formula; space group; theory; vibrational free energy F_vib at T = 298 K [meV per atom]
Sn2Sb2O7; Imma; ML-DFT (r2SCAN); 25
barium lead fluoride (Ba₃PbF₈); No. 139; ML-DFT (r2SCAN); -20
Cu₃Ge₆As₂Rh₉; No. 13; ML-DFT (r2SCAN); -22
silver iron fluoride (AgFeF₄); No. 140; ML-DFT (r2SCAN); -1